Values estimated by a neural network (not simulated directly):

formula  method  remark  Schottky barrier height for electrons [eV]
Fd-3m LaMg<sub>2</sub>(100)/P2<sub>1</sub>/m ZrSe<sub>3</sub>(001)  ML-r²SCAN+rVV10 with HSE06 band edges  this method failed a lab check  0.00
film of ScCu on InP(001)  ML-r²SCAN with HSE06 band edges  this method failed a lab check  0.09